Estimates, from a fitted model

Does anyone have the ML-estimated atomic volume Ω of LiCuZr2F11 (P-1) handy?
It's 13.22 Å³.

Does anyone have the ML-estimated atomic volume Ω of Cs2BO2F handy?
It's 21.1 Å³.

Does anyone have the ML-estimated atomic volume Ω of H$_2$O$_{10}$Sb$_4$Se handy?
It's 13.83 Å³.